Machine-learning estimates, not calculations

Calculations on fluorine in place of one nitrogen atom next to interstitial chlorine in BN (F-43m) with estimated HSE06 (remark: shallow levels aren't counted) yield a ε(+2/+1) − E_V of 1.25 eV.

Calculations on the Mo-on-Al substitution as a nearest neighbour of the Si_Al substitutional defect in α-Al2O3 with ML-HSE06 (remark: shallow levels aren't counted) yield a -3/-4 level relative to the VBM of 8.05 eV.

Calculations on the W_Zr-K_i pair in m-ZrO2 with ML-HSE06 (remark: shallow levels aren't counted) yield a transition level above valence band (0/-1) of 4.98 eV.

Calculations on a complex of Ti substituting for Be and the S_O substitutional defect at nearest-neighbour separation in wurtzite BeO (P63mc) with surrogate HSE06 (remark: shallow levels aren't counted) yield a E(+1/0) − E_VBM of 5.34 eV.

With ML-HSE06, we obtain for a single F atom replacing O next to Ca substituting for Ge in α-quartz GeO2 (P3121) (remark: shallow levels aren't counted) a +1/0 level relative to the VBM of 1.58 eV.

Calculations on the C_O substitutional defect with the Li_i defect as its nearest neighbour in α-quartz SiO2 with surrogate HSE06 (remark: shallow levels aren't counted) yield a transition level above valence band (+1/0) of 3.28 eV.

With ML-estimated HSE06, we obtain for substitutional Nb on the Ga site and one Zr atom in place of a host Ga atom side by side in β-Ga2O3 (remark: shallow levels aren't counted) a transition level for +2/+1 relative to the VBM of 3.17 eV.

Calculations on the first-neighbour pair formed by the Sn_Ga substitutional defect and a single Zr atom replacing Ga in wurtzite GaN (P63mc) with ML-predicted HSE06 (remark: shallow levels aren't counted) yield a (+1/0) level measured from the valence band maximum of 3.16 eV.

With ML-predicted HSE06, we obtain for an extra Co atom between lattice sites directly beside interstitial Ni in hafnon, HfSiO4 (remark: shallow levels aren't counted) a ε(+1/0) above the valence band maximum of 5.5 eV.

Calculations on the N_O-Na_Hf complex in monoclinic HfO2 (P21/c) with surrogate HSE06 (remark: shallow levels aren't counted) yield a thermodynamic +4/+3 level above the valence band of 0.9 eV.

Calculations on Al at a W site beside Al on the W site in 2H-WSe2 with ML-predicted HSE06 (remark: shallow levels aren't counted) yield a E(-2/-3) − E_VBM of 0.95 eV.

With ML-predicted HSE06, we obtain for a Cr interstitial beside Ag replacing a Zn atom in crystalline InGaZnO4, with Ga and Zn ordered in rows (remark: shallow levels aren't counted) a (+2/+1) level measured from the valence band maximum of 1.67 eV.